Estimates, from a fitted model

Each compound, then its ML-estimated lattice constant c [Å]
Nd3Ce2Si4 [P41212]: 9.7
Ba2BBrN2 [R-3m]: 27.4
Bi4Ge2S3O7 [No. 141]: 10.2
K2NaInCl6 [No. 166]: 21.2
Tl0.69Cu4.31Ba2Ca3O11 [No. 123]: 12.5
Ba0.36Sr0.64MnO3 [P63/mmc]: 9.2
EuRu2Si2 [No. 139]: 10.3
HfAgSnP [No. 129]: 10.9
YCo3Sn2 [No. 191]: 5.00
Ti5.08Si2.776Al0.1397Mg0.0043 [No. 193]: 5.2
CsMgSb [No. 129]: 8.5
Ba0.4Sr1.6CoCu1.95S2O2 [No. 139]: 19.3
CeCo2B2C [No. 139]: 8.7
ZnBi0.29Sb1.71Te4 [No. 166]: 39.4
KEu(FeP)4 [P4/mmm]: 12.6
Ba17Gd3O7 [No. 138]: 10.9